Surrogate-model predictions

cubic YMg(100) deposited on cubic LaPt2(110) by ML-estimated r2SCAN+rVV10 → W_sep 3.48 J m-2
Pm-3m HfRu(111) on Pnma Sn2S3(101) by ML-estimated r2SCAN+rVV10 (remark: this method failed a lab check: work of separation) → W_sep 2.43 J m-2
K(110)/ZrO2(−111) (baddeleyite structure) by ML-estimated r2SCAN+rVV10 (remark: this method failed a lab check: a work of adhesion's change between two substrates) → W_sep 0.56 J m-2
P6222 TaGe2(10-10) on Pnma NiSi(011) by ML-estimated r2SCAN+rVV10 → W_sep 3.31 J m-2
cubic CoAl(110) deposited on monoclinic TaTe2(20-1) by ML-estimated r2SCAN+rVV10 → W_sep 1.12 J m-2
tetragonal Mn2Au(001) deposited on orthorhombic InI(111) by ML-estimated r2SCAN+rVV10 (remark: this method failed a lab check: work of separation) → W_sep 1.35 J m-2
I4/mmm Rb2HgO2(001) on P-4m2 InGaAs2(001) [zincblende (100)] by ML-estimated r2SCAN+rVV10 → W_sep 0.64 J m-2
Cmcm NiB(110) on P63/mmc Ti2AlC(0001) by ML-estimated r2SCAN+rVV10 → W_sep 4.87 J m-2